All values below are estimates from a machine-learned model of what the named method would give, not calculations or measurements. Some random noise has been added.

Note on the Sn(100)/antifluorite-structured Li₂O(111) stack with 3.4 B atoms per square nanometre between the layers (remark: not checked against measurements): relaxed work of separation (cost per unit area of detaching the film, with the impurity on the more favourable face) with surrogate r²SCAN is 0.62 J/m2.
Next is W(110) deposited over 12.9 O atoms per square nanometre on B-terminated aluminium diboride-structured HfB₂(0001) (remark: this method has passed no lab check, and failed one on pairs that react), where surrogate r2SCAN+rVV10 puts the work of separation at 0.8 J/m2.
The value we adopt for the surrogate r²SCAN relaxed interfacial work of separation of the TiN(001)/C-terminated ζ-Fe2N-structured W₂C(110) junction incorporating 7.5 F atoms per square nanometre (remark: not checked against measurements) is 0.9 J/m2.
The surrogate r2SCAN+rVV10 interfacial work of separation (both surfaces relaxed, impurity retained by the one that binds it more strongly) for rutile-structured IrO₂(110) coated with Au(001), with 8.8 atoms/nm² of O at the boundary (remark: this method has passed no lab check, and failed one on pairs that react) is about 2.0 J/m2.
What does surrogate r2SCAN+rVV10 give for the interfacial work of separation (both surfaces relaxed, impurity retained by the one that binds it more strongly) of Al(001) deposited over H at an areal density of 4.4 nm^-2 on rock salt-structured HfC(110) (remark: this method has passed no lab check, and failed one on pairs that react)? about 2.7 J/m2.
For the interface between CuAu(101) and tugarinovite-structured WO₂(100) containing Zr at 0.75 monolayer coverage (remark: this method has passed no lab check, and failed one on pairs that react), we find the surrogate r2SCAN+rVV10 relaxed work of separation (impurity left on the energetically preferred surface) to be about 3.2 J/m2.
Here the interfacial work of separation (both surfaces relaxed, impurity retained by the one that binds it more strongly) for RuAl(110) on CrB-structured NbB(111) with O at an areal density of 4.9 nm^-2 where the two meet (remark: this method has passed no lab check, and failed one on pairs that react) is given by surrogate r2SCAN+rVV10 as about 2.9 J/m2.
In this work, the relaxed separation work (lower of the values for leaving the impurity on the film or on the substrate) for W(110) on B-terminated aluminium diboride-structured ScB₂(112̄1) with N at 0.17 monolayer coverage between them (remark: not checked against measurements) at the surrogate r²SCAN level is 4.10 J/m2.
System: Co(0001) deposited over 0.20 ML of S on SrO-terminated cubic perovskite-structured SrTiO₃(001) (remark: not checked against measurements); functional: surrogate r²SCAN; work of separation (relaxed, with the impurity staying on whichever surface gives the lower energy): 0.5 J/m2.
